ML estimates for materials that may not exist

Formula  Space group  System  Method  Remark  Result
film of Pt3Sn (111) on X2 oxyorthosilicate-type Y2SiO5 (−111)  -  -  ML-r²SCAN+rVV10 with HSE06 band edges  -  E_c − E_F at the interface 3.65 eV
Ba5TeSe4  Immm, #71  -  ML-r²SCAN+rVV10  without LO-TO splitting  highest Γ-point phonon frequency 148 cm^-1
Ca2O2Br2  C2/m, #12  -  ML-r²SCAN+rVV10  -  effective hole mass 2.02 m_e
CaRb6Cl8  Fm-3m, #225  -  ML-r2SCAN meta-GGA  -  modulus of rigidity 8.0 GPa
LaY2MgN  P4/mmm  -  ML-r2SCAN meta-GGA  -  incompressibility 68 GPa
MgSiN2  Pna21, #33  Va_N  ML-r²SCAN with HSE06 band edges  further charges may be stable  transition level ε(+1/0) measured from the VBM 3.74 eV
HfY2N3  R-3m, #166  (01-15) facet  ML-r2SCAN meta-GGA  -  E_vac − E_F 2.18 eV
Zn2Si2Sb3P  P-1, #2  -  ML-r2SCAN meta-GGA  -  E_form -0.07 eV per atom
a-SiO2/(In,Th)O_x/a-HfO2 (In:Th = 50:50 in the interlayer)  -  -  ML-r2SCAN meta-GGA  a learned potential made the glass; this method failed a lab check; the HfO2 is largely crystalline  ΔV_T -0.214 V
spinel Sc2CdS4  -  -  ML-HSE06 hybrid DFT  -  electronic dielectric constant 5.96
BaNi/a-HfO2  -  -  ML-r2SCAN meta-GGA  a learned potential made the glass; this method failed a lab check  effective work function 3.30 eV
BiAuSi  P63/mmc  -  ML-r2SCAN meta-GGA  -  predicted electronic band gap 0.00 eV
PtCo3N  Pm-3m, #221  (3 1 0) facet  ML-r2SCAN meta-GGA  -  E_vac − E_F 4.64 eV
Mo3OsN  P63mc  -  ML-DFT (PBEsol)  -  E_form -0.24 eV per atom
Th5Y4Li6  Pnma, #62  -  ML-r2SCAN meta-GGA  -  incompressibility 33.3 GPa
Ga2AlTiS5  Cmc21  -  ML-r²SCAN+rVV10  -  m_e* 3.0 m_e
amorphous Se-Sb-As (39 at.% Sb and 20 at.% As, balance Se)  -  -  ML-r²SCAN+rVV10  a learned potential made the glass  energy of formation from the elements -0.07 eV per atom
Bi4Se2S  Pnma, #62  -  ML-r2SCAN meta-GGA  -  incompressibility 26.2 GPa
amorphous Sn54Y29Mo17 oxide  -  -  ML-r²SCAN+rVV10  a learned potential made the glass  Young modulus 107 GPa
crystalline Ti3TaN4 on amorphous SiO2  -  -  ML-r2SCAN meta-GGA  a learned potential made the glass  work per unit area to separate the interface without relaxation 0.81 J m-2
KTaO3/YLuO3 heterojunction, pseudomorphic on LaScO3(001)  -  -  an ML model of a dielectric-dependent hybrid + spin-orbit coupling  this method failed a lab check  CBO (YLuO3 relative to KTaO3) 3.01 eV
AlAs/In0.6875Al0.3125P heterojunction, pseudomorphic on In0.125Ga0.875As(001)  -  -  ML-HSE06 + spin-orbit coupling  this method failed a lab check  CBO (In0.6875Al0.3125P relative to AlAs) 0.13 eV
Zr4Th4Li2Sr2O19  R3m, #160  -  ML-HSE06 hybrid DFT  -  total (electronic + ionic) dielectric constant 30.7
AlMnCrV  C2/m, #12  -  ML-r2SCAN meta-GGA  -  free-carrier plasma frequency 1.96 eV
TiFeK2O4  Pca21, #29  -  ML-r²SCAN+U  -  incompressibility 52 GPa
Sc5Ge  Cmmm, #65  (0 1 0) facet  ML-DFT (PBEsol)  -  E_surf 1.21 J m-2
amorphous S37Sr32Y31 oxynitride with 29% N  -  -  an ML model of a learned potential  -  dens. 4.34 g/cm3
AlInSe3  Cmc21, #36  (1 0 0) facet  ML-RPBE  -  E_ad of H using RPBE 1.20 eV
amorphous B-C-N (31 at.% C and 25 at.% N, balance B, 3.372 g/cc)  -  -  ML-r²SCAN+rVV10  a learned potential made the glass  Young modulus 662 GPa
amorphous Si65Mg26B9 oxide  -  -  ML-r²SCAN+rVV10  a learned potential made the glass  Young modulus 72 GPa
Tl2AlRa9N9  P1, #1  K_Ra, under the most favorable growth conditions for the defect  ML-r²SCAN+rVV10 with HSE06 band edges  further charges may be stable  midgap formation energy 1.29 eV
FeP2 (010) (Pnnm)/TeO2 (110) (P41212) interface  -  -  ML-r²SCAN+rVV10 with HSE06 band edges  -  VBO (FeP2 relative to TeO2) 0.88 eV